Estimates from a network trained on simulations (not simulated directly)

With ML-r²SCAN, we obtain for the point defect Va(Ga)^0 in AlGa3P4 in P-43m (μ_Ga at the Ga-rich limit) a change in net magnetic moment of 2.8 μ_B.
With ML-r²SCAN, we obtain for the point defect Va(In)^0 in InIr4Y in F-43m (μ_In at the In-rich limit) a change in net magnetic moment of 0.0 μ_B.
With ML-r²SCAN, we obtain for the point defect Va(Ga)^0 in CeGaO3 (cerium gallate) in Pcca (μ_Ga at the Ga-rich limit) a change in net magnetic moment of -0.8 μ_B.
With ML-r²SCAN, we obtain for the point defect Va(O)^0 in Sn(SeO3)2 (tin(IV) selenite) in P21/c (μ_O at the O-rich limit) a change in net magnetic moment of 0.0 μ_B.